Crystal	Method	Remark	Cation coordination number (mean)
glassy Hf0.64Sr0.36O1.38N0.17	ML-r2SCAN+rVV10	a learned potential made the glass	6.09
amorphous Ti54Ca46 oxide	ML-r2SCAN+rVV10	a learned potential made the glass	5.92
glassy In2O3-MgO-WO3 (molar ratio 27.4:49.7:22.9)	ML-r2SCAN+rVV10	a learned potential made the glass	5.33
glassy Al0.79La0.12Y0.09O0.19N0.87	ML-r2SCAN+rVV10	a learned potential made the glass	4.42
glassy Ta2O5-Y2O3-HfO2 (molar ratio 47.6:42.9:9.5)	ML-r2SCAN+rVV10	a learned potential made the glass	6.36
glassy Y2O3-TiO2 (molar ratio 60:40)	ML-r2SCAN+rVV10	a learned potential made the glass	6.23
glassy ZnO-ZrO2-SnO2 (molar ratio 55:32:13)	ML-r2SCAN+rVV10	a learned potential made the glass	5.18
amorphous Sb53In31Ti16 oxide	ML-r2SCAN+rVV10	a learned potential made the glass	5.56
glassy B2O3-doped HfO2 (2.6 mol% B2O3)	ML-r2SCAN+rVV10	a learned potential made the glass	6.32
glassy GeO2-doped SnO2 (12 mol% GeO2)	ML-r2SCAN+rVV10	a learned potential made the glass	5.76
amorphous In48Ga47Sn5 oxide	ML-r2SCAN+rVV10	a learned potential made the glass	5.17
glassy HfO2-La2O3-TiO2-Y2O3 (molar ratio 71.7:9.8:12.7:5.8)	ML-r2SCAN+rVV10	a learned potential made the glass	6.45
amorphous Ta46Al30Si24 oxynitride with 11% N	ML-r2SCAN+rVV10	a learned potential made the glass	4.77
amorphous Ge58Al42 oxide	ML-r2SCAN+rVV10	a learned potential made the glass	4.41
amorphous Al62Y26Hf12 oxide	ML-r2SCAN+rVV10	a learned potential made the glass	5.25
amorphous P58Si23Ti19 oxide	ML-r2SCAN+rVV10	a learned potential made the glass	4.30
glassy Na2O-doped ZrO2 (7 mol% Na2O)	ML-r2SCAN+rVV10	a learned potential made the glass	6.41
glassy La0.51Al0.31Hf0.18O1.06N0.35	ML-r2SCAN+rVV10	a learned potential made the glass	5.57
glassy In2O3-Ga2O3-ZnO-ZrO2 (molar ratio 42:26.1:23.5:8.4)	ML-r2SCAN+rVV10	a learned potential made the glass	5.14
glassy B2O3-SiO2-CaO-Al2O3 (molar ratio 27.5:35.3:34:3.3)	ML-r2SCAN+rVV10	a learned potential made the glass	4.26
amorphous Si50Al32Y18 oxynitride with 60% N	ML-r2SCAN+rVV10	a learned potential made the glass	4.49
glassy Si0.73Al0.27O1.24N0.41	ML-r2SCAN+rVV10	a learned potential made the glass	4.05
glassy SiO2-P2O5-B2O3 (molar ratio 68.4:21.7:9.9)	ML-r2SCAN+rVV10	a learned potential made the glass	3.93
amorphous Si44La35B21 oxynitride with 49% N	ML-r2SCAN+rVV10	a learned potential made the glass	4.81